Provenance: each value below was estimated by a machine-learned model emulating the named method, and none was calculated or measured. Some random noise has been added.

Estimated HSE06 predicts the neutral complex binding energy for monolayer MoSe2 containing one vanadium atom in place of a host Mo atom and one N atom adsorbed on the sheet as nearest neighbours to be 1.2 eV.
Evaluating the pair dissociation energy (energy needed to split the neutral pair into isolated neutral defects) for the Zr interstitial as a nearest neighbour of substitutional Al on the In site in crystalline InGaZnO4, with Ga and Zn ordered in rows with estimated HSE06 gives about 1.46 eV.
What does estimated HSE06 give for the defect-pair binding energy (all species neutral, positive for attraction) of the nearest-neighbour configuration of the C_O substitutional defect and a single As atom replacing O in Y2O3? about 2.77 eV.
Density functional theory with estimated HSE06 puts the defect-defect binding energy for the Ti interstitial next to a single Ag atom replacing C in C (Fd-3m) (remark: all defects neutral) at about 3.94 eV.
The predicted neutral-pair binding energy for a complex of Be occupying one Mo site and one P atom in place of a host Se atom at nearest-neighbour separation in monolayer MoSe2, using estimated HSE06, is about 1.1 eV.
For substitutional Ge on the Sn site next to the Sn monovacancy in SnO2 (remark: all defects neutral), we find the estimated HSE06 defect-defect binding energy to be -0.4 eV.
Estimated pair binding energy (energy of the isolated neutral defects minus that of the neutral pair) for the first-neighbour pair formed by substitutional Sb on the Ga site and an extra C atom between lattice sites in GaN (P63mc) (estimated HSE06): 1.5 eV.
[estimated HSE06] The binding energy (neutral pair relative to its separate neutral parts, positive if bound) for Ta on the W sublattice and a single N atom replacing Se in adjacent positions in the monolayer WSe2 lattice is about 1.55 eV.
For interstitial Co in the first coordination shell of Li at a site normally held by Zr in monoclinic ZrO2, the complex binding energy (sum of the two neutral formation energies minus that of the neutral pair) expected from estimated HSE06 is 6.43 eV.
The value we adopt for the estimated HSE06 pair binding energy (neutral charge states, negative if unbound) of the nearest-neighbour configuration of Y at a site normally held by Ga and the As-on-N substitution in wurtzite GaN is -0.4 eV.
The estimated HSE06 number for the neutral binding energy (referenced to the two isolated neutral defects, positive if pairing is favoured) of Ti at an interstitial site and a vacancy left by a missing S atom on neighbouring sites in zinc-blende ZnS is 3.0 eV.
The estimated HSE06 value of the binding energy (energy released when two neutral defects form a neutral pair) for the nearest-neighbour configuration of one Ga atom in place of a host Mo atom and one As atom in place of a host S atom in MoS2 (P63/mmc) is about 0.23 eV.
With the estimated HSE06 functional, the neutral-pair binding energy (positive when the pair is more stable than its separate neutral parts) for the first-neighbour pair formed by an empty O lattice site and the Pd_Y substitutional defect in bixbyite Y2O3 works out to 2.6 eV.
The table lists the estimated HSE06 neutral complex binding energy for TiO2 (I41/amd) with an interstitial Hf atom sitting right next to Ni at an interstitial site as -0.5 eV.
Using estimated HSE06, we find that the pairing energy (isolated neutral defects minus neutral pair, positive if bound) for Bi occupying one As site paired with an extra Cl atom between lattice sites at nearest-neighbour distance in BAs (F-43m) is 0.2 eV.
